Surrogate-model predictions

compound  space group  system  functional  result
rutile GeO2  P42/mnm  As_Ge-K_i pair  ML-HSE06  binding energy (positive if they attract) (between neutral defects) 1.08 eV
zinc-blende AlAs  -  O_As-P_Al pair  surrogate HSE06  association energy for O_As(+1) + P_Al(+1) → O_As–P_Al(+2) 0.69 eV
monoclinic HfO2  -  complex of an extra Ni atom between lattice sites and Ti at a site normally held by Hf at nearest-neighbour separation  ML-HSE06  binding energy (positive if they attract) (Ti_Hf(0) + Ni_i(+1) → Ti_Hf–Ni_i(+1)) 0.41 eV
cassiterite (SnO2)  -  Mo substituting for Sn adjacent to Be substituting for Sn  surrogate HSE06  complex binding energy, Be_Sn(0) + Mo_Sn(+2) → Be_Sn–Mo_Sn(+2) 0.63 eV
α-quartz SiO2  -  extra, interstitial N atom beside substitutional N on the O sublattice  surrogate HSE06  charge-neutral pair binding energy 2.66 eV
monoclinic ZrO2  -  Ag_Zr-Sn_Zr pair  estimated HSE06  binding energy for Ag_Zr(0) + Sn_Zr(0) → Ag_Zr–Sn_Zr(0) 0.28 eV
β-Ga2O3  -  Ti_Ga substitutional defect paired with the Li interstitial at nearest-neighbour distance  ML-estimated HSE06  binding energy (positive if they attract) (Ti_Ga(0) + Li_i(+1) → Ti_Ga–Li_i(+1)) 0.03 eV
fluorite CeO2  -  Ag occupying one Ce site and Be at a site normally held by Ce side by side  ML-estimated HSE06  pair binding energy (Ag_Ce(-1) + Be_Ce(-2) → Ag_Ce–Be_Ce(-3)) 0.76 eV
cuprite Cu2O  -  complex of Ta substituting for Cu and Hf occupying one Cu site at nearest-neighbour separation  ML-HSE06  binding energy (positive if they attract) (Fermi level at mid-gap) -0.18 eV
rutile TiO2  -  Si on Ti's site next to interstitial F  surrogate HSE06  binding energy in the neutral charge state 0.16 eV
4H-SiC  -  Ga substitutional on Si adjacent to a vanadium substitutional on Si  surrogate HSE06  association energy (p-type limit, E_F = E_v, positive means attraction) 0.39 eV
Ge-I  -  interstitial O atom in the first coordination shell of a single Zn atom replacing Ge  ML-HSE06  binding energy (positive if they attract) (Zn_Ge(-2) + O_i(0) + h⁺ → Zn_Ge–O_i(-1)) 0.13 eV
GaSb-I  -  nearest-neighbor pair of substitutional P on the Ga sublattice and As at a Ga site  ML-estimated HSE06  energy gain upon As_Ga(0) + P_Ga(+2) → As_Ga–P_Ga(+2) 0.27 eV
zinc-blende InP  F-43m  Ga on P's site next to Nb on In's site  ML-estimated HSE06  binding energy, neutral complex from neutral partners 1.81 eV
wurtzite AlN  -  single Be atom replacing Al paired with Cl on the N sublattice at nearest-neighbour distance  ML-predicted HSE06  complex binding energy with E_F at mid-gap 2.26 eV
rhombohedral LaAlO3  -  complex of substitutional C on the O site and Ta at a site normally held by La at nearest-neighbour separation  ML-predicted HSE06  neutral binding energy 4.07 eV
cubic CaF2  -  complex of indium on the calcium site and an extra, interstitial chlorine atom  surrogate HSE06  fixed-charge binding energy for In_Ca(+1) + Cl_i(-1) → In_Ca–Cl_i(0) 1.04 eV
rock-salt MgO  -  Ti replacing a Mg atom paired with a Ni atom at an interstitial site  ML-HSE06  pair binding energy at total charge +3 -0.87 eV
B4 ZnO  -  Ga on Zn's site next to interstitial Cr  ML-predicted HSE06  energy lowering upon pairing, Ga_Zn(+1) + Cr_i(+2) → Ga_Zn–Cr_i(+3) -1.06 eV
HfZrO4  Pc  Zr_Hf substitution next to a Hf vacancy, an ordered alloy  ML-HSE06  complex binding energy for total charge 0 0.11 eV
sphalerite ZnTe  -  nearest-neighbor pair of a vacancy on the Zn site and Mo substituting for Zn  surrogate HSE06  binding energy (positive if they attract) (Mo_Zn(0) + v_Zn(-2) → Mo_Zn–v_Zn(-2)) 0.1 eV
h-BN  P63/mmc  nearest-neighbor pair of a Ti_B substitution and lithium substituting for boron  estimated HSE06  neutral-state association energy 3.18 eV
hexagonal La2O3  -  C-on-O substitution next to In occupying one La site  estimated HSE06  binding energy (positive if they attract) (C_O(-1) + In_La(0) → C_O–In_La(-1)) 0.82 eV
zinc-blende GaP  -  complex of Re on the Ga site and a Zn_Ga substitution  surrogate HSE06  binding energy with pair and constituents neutral 1.41 eV